Estimates for ideal, clean interfaces

| compound | method | remark | interfacial work of separation [J/m2] |
|---|---|---|---|
| Co₂B(211) (I4/mcm) on top of ScB₂(112̄0) (P6/mmm) | estimated r2SCAN+rVV10 | - | 4.08 |
| Dy(0001) (P6₃/mmc) on top of ScPt(110) (Pm3̄m) | estimated r2SCAN+rVV10 | - | 2.58 |
| P-6m2 WN(10-10) on I4/mmm La2O2Te(102) | estimated r2SCAN+rVV10 | this method failed a lab check: work of separation | 0.66 |
| Ni₃Si(100) (Pm3̄m) on top of Cr₅B₃(001) (I4/mcm) | estimated r2SCAN+rVV10 | - | 6.06 |
| BaAg₅(0001) (P6/mmm) on top of Ti₃Al(0001) (P6₃/mmc) | estimated r2SCAN+rVV10 | - | 2.87 |
| HfPdSn(110) (F4̄3m) on top of CuGaS₂(110) (I4̄2d) | estimated r2SCAN+rVV10 | - | 1.63 |
| FeRh(110) (Pm3̄m) on top of PtSi(101) (Pnma) | estimated r2SCAN+rVV10 | - | 3.27 |
| WSi₂(110) (I4/mmm) on top of HfGeTe₄(010) (Cmc2₁) | estimated r2SCAN+rVV10 | this method failed a lab check: work of separation | 0.81 |
| Re(0001)–B-terminated aluminium diboride-type AlB₂(0001) interface | estimated r2SCAN+rVV10 | this method has passed no lab check, and failed one on pairs that react | 4.33 |
| VRh₃(110) (Pm3̄m) on top of Ni₃C(101̄4) (R3̄c) | estimated r2SCAN+rVV10 | - | 5.14 |
| MoP(101̄1) (P6̄m2) on top of LaRu₂(111) (Fd3̄m) | estimated r2SCAN+rVV10 | - | 2.79 |
| Au(110) (Fm3̄m) on top of Sr₃BiN(110) (Pm3̄m) | estimated r2SCAN+rVV10 | this method failed a lab check: work of separation | 1.82 |
| NbB₂(0001) (P6/mmm) on top of ZnO(101̄0) (P6₃mc) | estimated r2SCAN+rVV10 | this method failed a lab check: work of separation | 3.16 |
| P63/mmc Er(0001) on Pm-3m SrMg(111) | estimated r2SCAN+rVV10 | - | 1.79 |
| CuAl₂(101) (I4/mcm) on top of Sb₂Te₃(0001) (R3̄m) | estimated r2SCAN+rVV10 | this method failed a lab check: work of separation | 0.63 |
| Pm-3m TbZn(111) on Im-3m W(110) | estimated r2SCAN+rVV10 | - | 3.65 |